Machine-learning estimates, not calculations

Calculations on Tl2O(0001) [R-3m] covered by SrPd5(10-10) [P6/mmm] with ML-estimated r2SCAN+rVV10 (remark: this method failed a lab check: work of separation) yield an ideal work of separation (W_sep) of 1.6 J/m².
With ML-estimated r2SCAN+rVV10, we obtain for MoSe2(0001) [P6_3/mmc] covered by Bi4Se3(0001) [R-3m] (remark: this method failed a lab check: work of separation) an ideal work of separation (W_sep) of 0.3 J/m².